Estimated by a model fitted to DFT

Cr(110) on TeO2(101) (paratellurite structure)
functional: ML-estimated r²SCAN+rVV10
remark: this method failed a lab check: a work of adhesion's change between two substrates
W_sep: 3.49 J/m^2

K2SiF6(110) covered by rhombohedral LaAlO3(11-20)
functional: ML-estimated r²SCAN+rVV10
W_sep: 0.53 J/m^2

SrY2O4(100) covered by CoSi(111)
functional: ML-estimated r²SCAN+rVV10
remark: this method failed a lab check: work of separation
W_sep: 0.95 J/m^2

GaF3(0001) covered by TiGe2(001)
functional: ML-estimated r²SCAN+rVV10
remark: this method failed a lab check: work of separation
W_sep: 1.62 J/m^2